Machine-learning estimates, not calculations

| crystal | functional | remark | result |
|---|---|---|---|
| PdSb2(110)/RbCaF3(110) | ML-predicted r²SCAN+rVV10 | this method failed a lab check: work of separation | work of interfacial separation 0.6 J m-2 |
| TaSi2(10−11) with a W(110) overlayer | ML-predicted r²SCAN+rVV10 | this method has passed no lab check, and failed one on pairs that react | work of separation (WoS) 4.5 J m-2 |
| MoSi2(101)/RbLuS2(10-14) | ML-predicted r²SCAN+rVV10 | this method failed a lab check: work of separation | work of interfacial separation 0.7 J m-2 |
| F-43m AlAs(100) on F-43m AlP(100) | ML-predicted r²SCAN+rVV10 | - | work of interfacial separation 2.9 J m-2 |
| AlN(11−20) with an Ir(111) overlayer | ML-predicted r²SCAN+rVV10 | this method failed its lab check | work of separation (WoS) 2.4 J m-2 |
| cubic La(100)/LaSn3(100) | ML-predicted r²SCAN+rVV10 | - | work of interfacial separation 2.3 J m-2 |
| SrF2(110) with a Sc(0001) overlayer | ML-predicted r²SCAN+rVV10 | this method failed a lab check: a work of adhesion's change between two substrates | work of separation (WoS) 0.8 J m-2 |
| MgTa2O6(100)/BaSiF6(11-20) | ML-predicted r²SCAN+rVV10 | - | work of interfacial separation 0.5 J m-2 |
| Ti2N(210)/CaF2(110) | ML-predicted r²SCAN+rVV10 | this method failed a lab check: work of separation | work of interfacial separation 0.9 J m-2 |
| SrSn(010)/Si2N2O(100) | ML-predicted r²SCAN+rVV10 | this method failed a lab check: work of separation | work of interfacial separation 2.1 J m-2 |
| fcc Co(100)/hexagonal CdS(11-20) | ML-predicted r²SCAN+rVV10 | this method failed a lab check: work of separation | work of interfacial separation 2.1 J m-2 |
| Pm-3m NdZn(111) on Pnma BaSi2O5(100) | ML-predicted r²SCAN+rVV10 | this method failed a lab check: work of separation | work of interfacial separation 1 J m-2 |
| HfN(100)/Ag2O(100) | ML-predicted r²SCAN+rVV10 | this method failed a lab check: work of separation | work of interfacial separation 3.7 J m-2 |
| In(110)/PbSe(110) | ML-predicted r²SCAN+rVV10 | this method failed a lab check: work of separation | work of interfacial separation 0.6 J m-2 |
| P6/mmm HfB2(0001) on Cmcm CrB(021) | ML-predicted r²SCAN+rVV10 | - | work of interfacial separation 7 J m-2 |
| SiSe2(010)/As2Se3(010) | ML-predicted r²SCAN+rVV10 | - | work of interfacial separation 0.2 J m-2 |
| Cr2AlC(0001)/TaTe2(20-1) | ML-predicted r²SCAN+rVV10 | - | work of interfacial separation 1.9 J m-2 |
| CoSn(0001)/Ta5N6(0001) | ML-predicted r²SCAN+rVV10 | - | work of interfacial separation 3.4 J m-2 |
| LiGaO2(100) with a V(110) overlayer | ML-predicted r²SCAN+rVV10 | this method failed a lab check: a work of adhesion's change between two substrates | work of separation (WoS) 2.8 J m-2 |
| TiSi2(001) (Fddd)/RbHoSe2(0001) | ML-predicted r²SCAN+rVV10 | this method failed a lab check: work of separation | work of interfacial separation 0.3 J m-2 |
| RuAl(110) on CaSnO3(001) (orthorhombic perovskite structure) | ML-predicted r²SCAN+rVV10 | this method failed a lab check: a work of adhesion's change between two substrates | work of separation (WoS) 2.2 J m-2 |
| Al(100)/BAs(110) | ML-predicted r²SCAN+rVV10 | this method failed a lab check: work of separation | work of interfacial separation 1.7 J m-2 |
| Pm-3m FeCo(110) on I4/mcm Ta2Si(211) | ML-predicted r²SCAN+rVV10 | - | work of interfacial separation 4.5 J m-2 |
| Ta-ended tungsten carbide-structured TaN(10−12) with a CuPd(110) overlayer | ML-predicted r²SCAN+rVV10 | this method has passed no lab check, and failed one on pairs that react | work of separation (WoS) 4.1 J m-2 |
| Fm-3m InTe(111) on Pm-3m BaMoO3(111) | ML-predicted r²SCAN+rVV10 | - | work of interfacial separation 1.8 J m-2 |
| WB(112) with a CuAu(101) overlayer | ML-predicted r²SCAN+rVV10 | this method has passed no lab check, and failed one on pairs that react | work of separation (WoS) 3 J m-2 |
| GaPO4(10-12)/SrCl2(110) | ML-predicted r²SCAN+rVV10 | - | work of interfacial separation 1.2 J m-2 |